Estimates for ideal, clean interfaces

We ran surrogate r2SCAN+rVV10 on an Au(001)/KMgF3(110) stack (remark: this method failed a lab check: a work of adhesion's change between two substrates) and found that its work of separation W_sep is 0.4 J m-2.